Estimated by a model fitted to DFT

We ran ML-r2SCAN+rVV10 on cubic InTe (100) on top of orthorhombic SrRuO3 (010) and found that its W_sep is 1.26 J/m^2.